Values estimated by a neural network for known or invented materials (not calculations).

ML-r2SCAN run on trigonal KZnGaAl2P4 [#156], 300 K finished: κ_lat (grain size 100 nm) = 6.6 W/m·K
ML-r2SCAN run on triclinic C23H29O4P [#1] finished: elastic modulus c33 = 17 GPa
ML-r²SCAN+rVV10 run on Pt(001)/X1 oxyorthosilicate-type La2SiO5(−101) stack (remark: this method failed a lab check) finished: contact angle θ = 120 degrees
ML-r2SCAN run on trigonal Co2NiPt3 [#156], neutral point defect V_Ni finished: total magnetic moment difference (cell with one vacancy minus perfect cell) = -0.501 Bohr magnetons